- Ag₅YGe₇ in C2/m: ML-r2SCAN volume-normalised absorption cross-section of a small spherical particle in water over 700–1350 nm 3.69 μm²/μm³
- Ir (001)/Sc₂Si₂O₇ (110): ML-r2SCAN+rVV10 interfacial spacing d 1.98 Å
- Au₂Rh₄CuGa₆Hf₆ in R3m: ML-r2SCAN interband ε_2 at 1 eV 22.3
- IrRh₂Ni₄Al in P2/m: ML-r2SCAN interconnect figure of merit ρλ 9.4 ×10⁻¹⁶ Ω m²